# Output of a DFT surrogate for materials that may not exist

Calculations on Cl vacancy in MoI2Cl2O (I4) with ML-HSE06 (remark: further charges may be stable) yield a transition level above valence band (+1/0) of 0.78 eV.
With ML-r2SCAN, quasi-harmonic to first order, we obtain for cubic Mg2BeO3 (F-43m) a mean linear thermal expansion at 300 K by r2SCAN of 5.9 10⁻⁶/K.
Calculations on orthorhombic La3Pt4Zn4 (Immm) with ML-r2SCAN yield a formation energy of -0.93 eV per atom.
Calculations on interstitial Y in MnY2O4 (Pnma) (in the growth that favours it most) with ML-r2SCAN with HSE06 band edges (remark: further charges may be stable) yield a formation energy with Fermi level in mid gap of 4.04 eV.
With ML-r2SCAN, we obtain for MgSrPuO5 (C2/c) a hole mass of 5.2 m_e.
With ML-RPBE, we obtain for a (110) slab of tetragonal Zr9V6Cr4Hg6Ge2C12 (P4/nmm) an adsorption energy of C by RPBE of 1.73 eV.
With ML-r2SCAN, we obtain for a (112) slab of tetragonal Zn3Ir4Si (I4/mmm) a work function of 4.79 eV.
Calculations on the interface between NbCrN and InP(110) with ML-r2SCAN with HSE06 band edges (remark: this method failed a lab check) yield an electron barrier of 0.24 eV.
With ML-r2SCAN+rVV10 with HSE06 band edges, we obtain for the In(101)–β-gallia-type Al2O3(100) interface an electron barrier of 2.43 eV.
With ML-r2SCAN, we obtain for rhombohedral CaLa2Bi2 (R-3m) an estimated band gap of 0.00 eV.
With ML-r2SCAN, we obtain for the (111) surface of RaCuO2 (Cmcm) (from the bulk band edges) an ionization potential of 3.80 eV.
Calculations on HfZrPt2 (P1) with ML-r2SCAN, quasi-harmonic to first order yield a mean linear thermal expansion at 300 K by r2SCAN of 7.9 10⁻⁶/K.
Calculations on a F atom occupying a S lattice site in rhombohedral KTbS2 (R-3m) with ML-r2SCAN+rVV10 with HSE06 band edges (remark: further charges may be stable; 4f levels left out) yield a transition level above valence band (+1/0) of 3.14 eV.
With ML-r2SCAN+rVV10, we obtain for BaZrTeO6 (P-31c) a mean electron effective mass of 0.78 electron masses.
Calculations on the interface of β-Al1.25In0.5Ga0.25O3 with β-Ga1.5Al0.5O3, pseudomorphic on β-Al1.5In0.5O3(−201) with an ML model of a dielectric-dependent hybrid + SOC (remark: this method failed a lab check) yield a hole barrier from the first layer into the second of 0.10 eV.
Calculations on tetragonal Ba2IrI5 (P4/nmm) with ML-r2SCAN yield an estimated band gap of 0.66 eV.